Output of a DFT surrogate for possibly hypothetical materials (not simulated directly).

[ML-r2SCAN with HSE06's shift] a-(GeO2)0.68(SiO2)0.32 (remark: a learned potential made the glass; this method failed a lab check): predicted Tauc gap = 5.31 eV
[ML-r2SCAN+U] tetragonal CsCuO2 in I41/amd: incompressibility = 31.4 GPa
[ML-r²SCAN] rhombohedral Sc2Os3Al (01-15) surface in R-3m: γ_surf = 2.16 J m⁻²
[ML-HSE06] Cs3In2Sb3 in Cmcm, Hf on Cs's site (remark: further charges may be stable): charge-state transition level (0/+1) referenced to the VBM = 0.66 eV
[ML-r2SCAN+rVV10] monoclinic In3SiS4 in C2/m: incompressibility = 25.9 GPa
[ML-r²SCAN] rhombohedral La36Ce2Al9Zn (02-21) surface in R-3m: work function φ = 2.90 eV
[ML-r²SCAN] CsNa2TcO4 in I-42m, (110) surface: γ_surf = 0.38 J m⁻²
[ML-r2SCAN with HSE06 band edges] tetragonal CuSbGeS4 in I-4, antimony vacancy (V_Sb) (remark: further charges may be stable): charge-state transition level (-1/0) referenced to the VBM = 0.54 eV
[ML-HSE06] BaLuAuSe3 in Cmcm, Nd on Au's site (remark: further charges may be stable; 4f levels left out): charge-state transition level (0/+1) referenced to the VBM = 1.70 eV
[ML-r2SCAN+rVV10] C2/m HgCdO2(100) on F-43m SiGe(110) (remark: this method failed a lab check): work of separation = 2.22 J m⁻²
[ML-r2SCAN+rVV10] a-Al0.86Hf0.14O0.769N0.534 (remark: a learned potential made the glass): Young's modulus = 185 GPa
[ML-r²SCAN] orthorhombic perovskite SmScO3: static dielectric constant κ = 24.4
[ML-r2SCAN+rVV10 with HSE06 band edges] rhombohedral Pb2O3 in R-3, nitrogen dopant on an oxygen site (N_O) (remark: further charges may be stable): charge-state transition level (-1/0) referenced to the VBM = 0.96 eV
[ML-r2SCAN+rVV10] amorphous Ni50La30Hf20 oxynitride with 22% N (remark: a learned potential made the glass): mass density = 7.01 g/cm3
[ML-HSE06] rhombohedral Sr3Np6Ta2MnO24 in R3: predicted VBM–CBM gap = 2.50 eV
[an ML model of a dielectric-dependent hybrid with spin–orbit coupling] β-Al1.5In0.5O3/β-Al0.5Ga1.5O3 on β-Al0.25Ga1.75O3(010) (remark: this method failed a lab check): valence band offset of β-Al1.5In0.5O3 with respect to β-Al0.5Ga1.5O3 = -0.31 eV
[ML-r²SCAN] rhombohedral CuGaS2 in R3m: incompressibility = 81 GPa
[ML-r²SCAN] tetragonal ThNH in I-42d: conduction-band effective mass = 0.86 m₀
[ML-HSE06 with spin–orbit coupling] ZnO/In0.1875Al0.375Ga0.4375N on ZnO(0001) (remark: this method failed a lab check): conduction band offset of In0.1875Al0.375Ga0.4375N with respect to ZnO = 0.25 eV
[ML-r²SCAN] KAl(SO4)2 in P-3: formation energy = -2.06 eV/atom
[ML-r2SCAN+rVV10] amorphous Co39Ti36Hf25 oxide (remark: a learned potential made the glass): mass density = 6.17 g/cm3
[ML-r²SCAN] Ru2Si on top of β-Ga2O3(010): interfacial energy = 1.77 J m⁻²
[ML-r²SCAN] rhombohedral LaGa(YO3)2 in R-3: static dielectric constant κ = 26.9
[ML-HSE06] triclinic K3LaBi2O6 in P-1: high-frequency dielectric constant = 3.41
[ML-r2SCAN with HSE06 band edges] Li2HfS3 in C2/m, interstitial Li, in the growth that favours it most (remark: further charges may be stable): defect formation energy with E_F halfway between the VBM and CBM = -0.43 eV
[ML-r2SCAN with hybrid band edges] film of Zr0.7Y0.3O1.85 on InGaAs2 (remark: a learned potential made the glass; this method failed a lab check): electron tunneling barrier = 2.48 eV
[ML-r2SCAN+rVV10 with HSE06 band edges] tetragonal In(101) contact to orthorhombic ScAlN2(100) [wurtzite (11-20)] (remark: this method failed a lab check): n-type barrier height = 1.88 eV
[ML-r2SCAN+rVV10] hexagonal ThIr5(10-10)/trigonal La2O3(01-11) interface (remark: this method failed a lab check): work of separation = 1.72 J m⁻²
[ML-r²SCAN] monoclinic CuTiTe2 in P21/m: plasma energy ħω_p = 0.98 eV
[ML-r²SCAN] tetragonal Sr4Rh in I4/m: formation energy = -0.13 eV/atom
[ML-HSE06] a-Ga6Ge4As16Se65S9 (remark: a learned potential made the glass): predicted band gap excluding tail states = 2.13 eV
[ML-HSE06] tetragonal Sr2TiReO6 in I4/m: predicted VBM–CBM gap = 1.16 eV